Ca2Sb2O7 in Fd-3m; ML-r²SCAN; static k value: 11.8
AgAu2Al3O6 in C2/m; ML-r²SCAN and HSE06; static k value: 10.4
ErAlO3 in R-3; ML-r²SCANh; static k value: 14.3
Rb2NbO2(AsO4) in C2/c; ML-r²SCANh; static k value: 9.5
Ba2Hf3O8 in C2/m; ML-r²SCAN; static k value: 15.4
SrCaCoN2 in C2/m; ML-r²SCAN and HSE06; static k value: 14.0
NiAt2 in R-3m; ML-r²SCAN+U+rVV10 and HSE06; static k value: 8.8
Ag7Hg(V2O7)4 in C2; ML-r²SCAN, with HSE06's ε∞; static k value: 12.7
Mn2ZrAu4O12 in P2_1; ML-r²SCAN+U and HSE06; static k value: 13.7
Pr2Ti3O9 in Pnma; ML-r²SCAN+rVV10; static k value: 77
CuGa2Si2O7F2 in Pnma; ML-r²SCAN and HSE06; static k value: 6.9
Gd4TeAu3Br3O12 in P2_1/c; ML-r²SCAN; static k value: 14.1
NiSnO3 in R3c; ML-r²SCAN+U, with HSE06's ε∞; static k value: 10.8
Ca2NiWO6 in I4/m; ML-r²SCAN+U, with HSE06's ε∞; static k value: 19.2
InGaO3 in P1; ML-r²SCAN; static k value: 12.4
LiGa9Ag2SbAs9 in Cm; ML-r²SCANh; static k value: 15.6